Predictions of a model fitted to DFT for materials that may not exist

Compound	Symmetry	Theory	Result
RhIrPt	I4mm	ML-DFT-r2SCAN	ħω_p 7.81 eV
Mg18Al11	Cm	ML-DFT-r2SCAN	ħω_p 4.07 eV
RhAg8	I4/mmm	ML-DFT-r2SCAN	ħω_p 5.46 eV
Sc4InSbO	Cmcm	ML-DFT-r2SCAN	ħω_p 1.92 eV
SnVO2	Pnnm	ML-r2SCAN+U	ħω_p 5.40 eV
TiMn3Pt12	P4/mmm	ML-DFT-r2SCAN	ħω_p 4.43 eV
CoRuZn2	Fm-3m	ML-DFT-r2SCAN	ħω_p 4.48 eV
BiSn4S7	Cm	ML-r2SCAN+rVV10	ħω_p 1.81 eV
ScCo4Ge2B2Pt2	C2/c	ML-DFT-r2SCAN	ħω_p 2.33 eV
Sr2Y	R-3m	ML-DFT-r2SCAN	ħω_p 1.74 eV
Ta2SeS3	P3m1	ML-r2SCAN+rVV10	ħω_p 1.97 eV
Zr7Si2Bi2P8	P-4m2	ML-DFT-r2SCAN	ħω_p 3.80 eV
Rb2Mg5Sn3	I422	ML-DFT-r2SCAN	ħω_p 1.12 eV
Cu4In3Sn3	P3m1	ML-DFT-r2SCAN	ħω_p 6.30 eV
Hf3Zn2Ga2Ir2Ru2	P4/mbm	ML-DFT-r2SCAN	ħω_p 2.60 eV
Pt2AgPd	Cm	ML-DFT-r2SCAN	ħω_p 5.52 eV
Ni2CuGa	C2/m	ML-DFT-r2SCAN	ħω_p 5.72 eV
Sr3Cu6SnGe6	P4/mmm	ML-r2SCAN, from the Fermi surface	average Drude plasma frequency 4.93 eV
Y18Sc2Zn3Ag4	P4/nmm	ML-DFT-r2SCAN	ħω_p 1.53 eV
La3Sc3PO	C2/m	ML-r2SCAN+rVV10	ħω_p 2.06 eV
Ag8Sb4Ru3Au	Cmcm	ML-DFT-r2SCAN	ħω_p 3.29 eV
ZrNb3C4	R-3m	ML-DFT-r2SCAN	ħω_p (r²SCAN) 5.57 eV
Nb6Si3PdPt2W18	Pmmm	ML-DFT-r2SCAN	ħω_p 3.04 eV
La4MnCu2Ru3	Imm2	ML-DFT-r2SCAN	ħω_p 2.25 eV
NiGeAs	Pmn21	ML-DFT-r2SCAN	ħω_p 4.49 eV
HoS2	P-3m1	ML-r2SCAN+rVV10	ħω_p 4.17 eV
Fe2NiBiTePd	P3	ML-DFT-r2SCAN	ħω_p 2.84 eV
AuSb2Zn	Imm2	ML-DFT-r2SCAN	ħω_p 5.88 eV
CuNi3S8	C2/m	ML-DFT-r2SCAN	ħω_p 2.79 eV
La5Mg4In4	I4/m	ML-DFT-r2SCAN	ħω_p 2.02 eV
AlFe5Pd2Rh4	Imm2	ML-DFT-r2SCAN	ħω_p 4.18 eV
Hf3Ni3SbPd9Au	P-62m	ML-DFT-r2SCAN	ħω_p 2.65 eV